VIr3/ZnS(001) Schottky junction by ML-r²SCAN → interfacial energy 1.71 J/m^2